ZnS (110) covered by Ni2Ga3 by ML-r2SCAN → interfacial energy σ 1.22 J m-2